Q: What does ML-r²SCAN+rVV10 shifted to the HSE06 gap give for NaSeH in P21/m?
A: The Δn (long-wavelength limit) is 0.038.